Estimates, from a fitted model

For each compound: ML-estimated fusion temperature [K]; ML-estimated modulus of rigidity [GPa]
samarium rhenium fluoride (Sm3ReF8) is 1500, 37
scandium indium mercury fluoride (ScInHg3F12) is 830, 20
DyCl is 1400, 20
Er2Mo4O11 is 1800, 71
Im-3m Tm3(SnMg3)2 is 1300, 36
Na2La2Cu2GeO8 is 1600, 52
iron rhodium oxide (FeRhO3) is 1600, 80
P63/mmc BaPt3 is 1900, 43